Rough figures, taken from calculations and perturbed at random

Task: estimate the approximate HSE06 result for W on Hf's site next to a vacancy of Zr in HfZrO4 in Pc (an ordered alloy) (remark: v_Zr can rearrange into a lower defect; a level of W_Hf–v_Zr may be missing).
Answer: binding energy associated with W_Hf(+2) + v_Zr(-4) → W_Hf–v_Zr(-2) 1.86 eV

Q: What does approximate HSE06 give for the C_O-W_In complex in bixbyite In2O3 in Ia-3 (remark: a level of C_O–W_In may be missing)?
A: The equilibrium binding energy at the conduction band's bottom is 2.62 eV.

Task: estimate the approximate HSE06 result for Au on the Si sublattice and the Fe_i defect side by side in silicon (remark: at or just beyond a band edge in HSE06).
Answer: transition level for -1/-2 relative to the VBM 1.15 eV

Task: estimate the approximate HSE06 result for the Cl_O substitutional defect paired with the Si_Zn substitutional defect at nearest-neighbour distance in zincite (ZnO).
Answer: binding energy (Fermi level at mid-gap) -1.78 eV

Task: estimate the approximate HSE06 result for the Zn-on-Sn substitution directly beside Sb occupying one Sn site in rutile SnO2.
Answer: +2/+1 thermodynamic level (from VBM) 0.28 eV

Task: estimate the approximate HSE06 result for the As_Si-P_C pair in 4H-SiC (remark: As_Si–P_C(0) can rearrange into a lower defect).
Answer: binding energy associated with As_Si(+1) + P_C(+1) + 2 e⁻ → As_Si–P_C(0) 0.59 eV

Q: What does approximate HSE06 give for a Ti_Ga substitution beside S on the O site in monoclinic Ga2O3 (remark: S_O–Ti_Ga(+5) may not be converged)?
A: The ε(+5/+3) − E_V is 0.51 eV.

Q: What does approximate HSE06 give for titanium substituting for zirconium beside substitutional gallium on the zirconium sublattice in monoclinic ZrO2 (remark: the host may rearrange around Ga_Zr–Ti_Zr(+2); the host may rearrange around Ga_Zr(+2); the host may rearrange around Ti_Zr(+2))?
A: The binding energy when E_F lies at the host's own trapped hole's level is 0.11 eV.

Q: What does approximate HSE06 give for the Si_Hf-V_Hf complex in HfO2 in Pca21 (remark: the host may rearrange around Si_Hf–v_Hf(0); v_Hf(0) can rearrange into a lower defect; the host may rearrange around v_Hf(0); v_Hf can rearrange into a lower defect)?
A: The binding energy of the 0 complex is 1.16 eV.

Task: estimate the approximate HSE06 result for a vacancy of Al next to interstitial H in alpha-Al2O3 in R-3c (remark: the host may rearrange around v_Al–H_i(+1)).
Answer: thermodynamic charge transition level (+1/0) from the valence band 1.11 eV

Q: What does approximate HSE06 give for a nearest-neighbor pair of a vacancy on the C site and a missing C atom in cubic diamond (C)?
A: The -1/-2 ionization level above the VBM is 2.89 eV.

Q: What does approximate HSE06 give for one N atom in place of a host O atom adjacent to one Mg atom in place of a host Sc atom in bixbyite Sc2O3?
A: The +3/+2 thermodynamic level (from VBM) is 0.66 eV.

Q: What does approximate HSE06 give for the O vacancy and an extra H atom between lattice sites side by side in alpha-quartz SiO2?
A: The binding energy (positive if they attract) (v_O(0) + H_i(+1) → v_O–H_i(+1)) is 0.86 eV.

Q: What does approximate HSE06 give for the first-neighbour pair formed by O substituting for N and substitutional Ti on the Al site in w-AlN?
A: The thermodynamic 0/-1 level above the valence band is 5.16 eV.

Q: What does approximate HSE06 give for Be on B's site next to Be on B's site in h-BN in P63/mmc?
A: The position of the +1/0 level above the VBM is -0.13 eV.

Q: What does approximate HSE06 give for Al on Mg's site next to Sc on Mg's site in periclase (MgO)?
A: The ε(+2/+1) − E_V is 5.96 eV.

Task: estimate the approximate HSE06 result for Si on As's site next to a vacancy of B in zinc-blende BAs.
Answer: -1/-2 thermodynamic level (from VBM) 0.67 eV

Q: What does approximate HSE06 give for a single W vacancy with the N_Se substitutional defect as its nearest neighbour in 2H-WSe2 in P63/mmc (remark: N_Se–v_W(0) is lower with its parts further apart)?
A: The E_B (neutral) is -0.61 eV.

Q: What does approximate HSE06 give for a complex of a H atom at an interstitial site and a H interstitial in rutile TiO2 in P42/mnm (remark: sensitive to the host's soft mode)?
A: The ε(+2/0) − E_V is 3.28 eV.

Task: estimate the approximate HSE06 result for a nearest-neighbor pair of a missing Ga atom and a S_P substitution in zinc-blende GaP in F-43m (remark: v_Ga can rearrange into a lower defect).
Answer: pair binding energy for a Fermi level at mid-gap 1.81 eV

Task: estimate the approximate HSE06 result for one N atom in place of a host O atom paired with the P_Si substitutional defect at nearest-neighbour distance in zircon-type ZrSiO4.
Answer: binding energy (positive if they attract) (N_O(0) + P_Si(+1) → N_O–P_Si(+1)) 0.31 eV

Q: What does approximate r2SCAN give for W migration by the interstitial mechanism in GaN in P63mc (wurtzite, charge +3, unpaired electrons: 1)?
A: The activation energy for migration (within the (0 0 1) plane) is 1.54 eV.

Task: estimate the approximate HSE06 result for the Hf_Y-Zr_Y complex in C-type Y2O3.
Answer: transition level for 0/-1 relative to the VBM 5.6 eV

Q: What does approximate r2SCAN give for F in interstitial configuration in CoSi2 (fluorite-type) (remark: The final single points moved r2SCAN's barrier by -0.30 eV, so it depends on the k-points, or on which electronic state a run finds)?
A: The migration barrier (in all three dimensions) is 1.54 eV.